amorphous Ta60Si36P4 oxide by ML-r²SCAN with HSE06's shift (remark: a learned potential made the glass; this method failed a lab check) => predicted Tauc gap 4.95 eV
junction between Na0.5K0.5TaO3 and yttrium scandate, pseudomorphic on KTaO3(001) by an ML model of a dielectric-dependent hybrid + spin-orbit coupling (remark: this method failed a lab check) => electron barrier from the first layer into the second 2.85 eV
KTlIn2TeS3 (space group P4/mbm, No. 127) by ML-r²SCAN+rVV10 => mean lattice thermal conductivity with one isotope of each element at 300 K by the Boltzmann equation in r2SCAN 0.69 W/(m K)
Sc3ZrAs4 (space group P4/mmm) by ML-HSEsol => predicted band gap 0.00 eV